Machine-learning estimates, not calculations

Task: estimate the ML-r2SCAN+rVV10 result for a film of hexagonal MnAs (10-10) on cubic ErAuSn (110) (remark: this method failed a lab check: work of separation).
Answer: work of separation 1.8 J/m²

Q: What does ML-r2SCAN+rVV10 give for a film of orthorhombic ZrGe2 (010) on orthorhombic Y4C5 (100)?
A: The work of separation is 2 J/m².